Properties predicted by machine learning for real and hypothetical materials (not simulated directly):

When the TiPdGe/CdSe(0001) interface is calculated with ML-r²SCAN with HSE06 band edges (remark: this method failed a lab check), the electron barrier is -0.4 eV.
We ran ML-r²SCAN with HSE06 band edges on ErGa2 on GaN(0001) (remark: this method failed a lab check; 4f levels left out) and found that its electron barrier is 0.8 eV.
When the IrO₂/4H-SiC(0001) interface is calculated with ML-r²SCAN with HSE06 band edges (remark: this method failed a lab check), the electron barrier is 1.9 eV.
We ran ML-r²SCAN with HSE06 band edges on the BeCu/O-terminated diamond(111) interface (remark: this method failed a lab check) and found that its electron barrier is 3.0 eV.
We ran ML-r²SCAN with HSE06 band edges on the ScPd₂Ga/3C-SiC(110) interface (remark: this method failed a lab check) and found that its electron barrier is 0.7 eV.
When Fe3Si on InP(001) is calculated with ML-r²SCAN with HSE06 band edges (remark: this method failed a lab check), the electron barrier is 0.3 eV.
We ran ML-r²SCAN with HSE06 band edges on the VNi₃/AlGaN₂(000-1) interface (remark: this method failed a lab check) and found that its electron barrier is 2.0 eV.
We ran ML-r²SCAN with HSE06 band edges on the W₂B/Ge(001) interface (remark: this method failed a lab check) and found that its electron barrier is 0.6 eV.
We ran ML-r²SCAN with HSE06 band edges on the Ni₃Ge/AlP(001) interface (remark: this method failed a lab check) and found that its electron barrier is 0.7 eV.
When the YCo₃/AlGaAs₂(001) interface is calculated with ML-r²SCAN with HSE06 band edges (remark: this method failed a lab check), the electron barrier is 0.5 eV.
When the Yb₃Ge₅/Si(001) interface is calculated with ML-r²SCAN with HSE06 band edges (remark: this method failed a lab check), the electron barrier is 0.2 eV.
When the MoB/GaN(0001) interface is calculated with ML-r²SCAN with HSE06 band edges (remark: this method failed a lab check), the electron barrier is 1.3 eV.
When VCoSi on ZnTe(110) is calculated with ML-r²SCAN with HSE06 band edges (remark: this method failed a lab check), the electron barrier is 1.0 eV.
When the ZrGe/O-terminated diamond(001) interface is calculated with ML-r²SCAN with HSE06 band edges (remark: this method failed a lab check), the electron barrier is 3.3 eV.
We ran ML-r²SCAN with HSE06 band edges on Ta5B6 on BAs(110) (remark: this method failed a lab check) and found that its electron barrier is 1.4 eV.
When the YPt₂/AlGaN₂(000-1) interface is calculated with ML-r²SCAN with HSE06 band edges (remark: this method failed a lab check), the electron barrier is 1.4 eV.
When the LaRh₂/6H-SiC(000-1) interface is calculated with ML-r²SCAN with HSE06 band edges (remark: this method failed a lab check), the electron barrier is 1.1 eV.
We ran ML-r²SCAN with HSE06 band edges on the PdCoO₂/AlAs(001) interface (remark: this method failed a lab check) and found that its electron barrier is 1.2 eV.
When the VNi₂Ga/3C-SiC(001) interface is calculated with ML-r²SCAN with HSE06 band edges (remark: this method failed a lab check), the electron barrier is 0.5 eV.
When the Zr₂Si/AlSb(110) interface is calculated with ML-r²SCAN with HSE06 band edges (remark: this method failed a lab check), the electron barrier is 0.8 eV.
When HfPt3 on 3C-SiC(001) is calculated with ML-r²SCAN with HSE06 band edges (remark: this method failed a lab check), the electron barrier is 0.7 eV.
We ran ML-r²SCAN with HSE06 band edges on the NiGe/AlN(000-1) interface (remark: this method failed a lab check) and found that its electron barrier is 2.7 eV.
We ran ML-r²SCAN with HSE06 band edges on the Pd₅B₂/c-BN(001) interface (remark: this method failed a lab check) and found that its electron barrier is 3.0 eV.
We ran ML-r²SCAN with HSE06 band edges on the ScSe/3C-SiC(110) interface (remark: this method failed a lab check) and found that its electron barrier is 0.8 eV.
When the HfW₂/diamond(001) interface is calculated with ML-r²SCAN with HSE06 band edges (remark: this method failed a lab check), the electron barrier is 4.0 eV.
When Pt2Sn3 on Si(111), with segregated Sb is calculated with ML-r²SCAN with HSE06 band edges (remark: this method failed a lab check), the electron barrier is 0.5 eV.
When the Ti₂Pd₃/InP(001) interface is calculated with ML-r²SCAN with HSE06 band edges (remark: this method failed a lab check), the electron barrier is 0.4 eV.
We ran ML-r²SCAN with HSE06 band edges on the Ti₃Ir/β-Ga₂O₃(100) interface (remark: this method failed a lab check) and found that its electron barrier is 0.1 eV.
When Zr3In on Si(110) is calculated with ML-r²SCAN with HSE06 band edges (remark: this method failed a lab check), the electron barrier is 0.3 eV.
When the Ti₃Pt₅/F-terminated diamond(001) interface is calculated with ML-r²SCAN with HSE06 band edges (remark: this method failed a lab check), the electron barrier is 0.8 eV.
We ran ML-r²SCAN with HSE06 band edges on the ZrCu₅/H-terminated diamond(111) interface (remark: this method failed a lab check) and found that its electron barrier is 4.5 eV.
When the ScNiSi/Si(111) interface is calculated with ML-r²SCAN with HSE06 band edges (remark: this method failed a lab check), the electron barrier is 0.3 eV.